NiGeO3 (R-3), (10-11) surface | ML-r2SCAN+U | VBM depth below vacuum: 6.99 eV
(111)-oriented Sn6Ru7Sc4 surface (Im-3m) | ML-DFT (LDA) | surface energy σ: 1.65 J m⁻²
SnSr4As4 (P-43n), neutral V_Sn center, Sn-rich growth conditions | ML-r2SCAN+rVV10 | E_form: 2.98 eV
PbCrNbTiO8 (P312) | ML-DFT (r2SCAN) (remark: without LO-TO splitting) | ω_max(Γ): 764 cm⁻¹
In2PdNi (Cmcm), single In ↔ Pd site swap, charge: 0 | ML-DFT (r2SCAN) | site-exchange energy for two neighboring atoms: 1.24 eV
amorphous Sb19In7Te74 | ML-r2SCAN+rVV10 (remark: a learned potential made the glass) | Young's modulus E: 21.2 GPa
(01-18)-oriented Sc5Sb2Ni3 surface (R-3m) | ML-DFT (r2SCAN) | CO adsorption energy (r2SCAN): -2.52 eV
(011)-oriented strontium pyroborate surface (Immm) | ML-DFT (r2SCAN) | surface energy σ: 0.61 J m⁻²
amorphous As26Te74 | ML-r2SCAN+D3 (remark: a learned potential made the glass) | estimated band gap (tail states excluded): 0.91 eV
copper molybdate (P2/c), O vacancy migration, ion charge: -2, path: the easiest | ML-r2SCAN on a learned potential's paths | activation barrier for hopping: 0.85 eV
In2Ca3N4 (C2/c), neutral V_Ca center, Ca-rich growth conditions | ML-DFT (r2SCAN) | E_form: 4.99 eV
largely disordered BaSr in contact with a-ZrO2 | ML-DFT (r2SCAN) (remark: a learned potential made the glass) | work of adhesion W_ad for rigid separation: 3.33 J m⁻²
lithium ditungstate (P-1), Mg_Li center, under the most favorable growth conditions for the defect | ML-r2SCAN with HSE06 band edges (remark: further charges may be stable) | formation energy for E_F in the middle of the band gap: -0.36 eV
AlGaSeO6 (P21) | ML-DFT (r2SCAN) | static dielectric constant: 11.2
amorphous Se53V47 oxide | an ML model of a learned potential | ρ_mass: 3.82 g/cm^3
Ti3IrS6 (P-31c) | ML-DFT (r2SCAN) | shear modulus μ: 63 GPa